Estimates, from a fitted model

compound | ML-estimated bandgap [eV]
potassium niobium tungsten oxide (KNb3W2O12) | 1.95
Hg2Sn(AsSe3)2 | 1.30
aluminum mercury sulfide (AlHgS2) (I-42d) | 2.52
H16Na3O12Ti | 4.75
GaBaPO | 2.02
copper lead oxide (Cu2PbO4) | 1.17
rubidium barium bromide (RbBaBr3) | 6.26
iron cobalt oxide (Fe1.6Co0.4O3) | 1.82
Pr0.4Ce0.6BaAsO | 0.91
P2_13 Rb3SbTe3 | 1.65
Cd12Ge17B8S58 | 3.02
NaTi0.75V0.25O2 | 1.55
Ge0.06Pb0.94Se0.9S0.1 | 0.27
Sb0.08Tl3As0.92Se3 | 1.33
Li2P2PbO7 | 4.79
Fe0.67As1.33O4 | 2.29
samarium cadmium sulfide (Sm2CdS4) | 2.40
cesium zinc copper oxide (CsZn2.1Cu0.9O2) | 2.32
Rb2MgAl4Ge2O12 | 5.90
InSb0.97Si0.03 | 0.25
niobium selenide (Nb2Se9) | 0.93
InGaCu0.4Ag0.6S3.5 | 2.02
In0.5Ga0.5As0.2P0.8 | 1.76
indium mercury sulfide (In2Hg3S6) (P3m1) | 1.95
Pn-3m Cu1.87Ni0.05O0.96N0.12 | 2.41
Ga2CaGeAs4 | 1.15
cobalt rhodium oxide (Co1.35Rh1.65O4) | 1.99
Sc4Ge3O12 | 5.58
zinc manganese telluride (Zn0.9Mn0.1Te) | 2.29
tin hafnium selenide (Sn0.5Hf0.5Se2) (P-3m1) | 0.97
AsS3Tl | 2.00
RbSbS2O7 | 4.62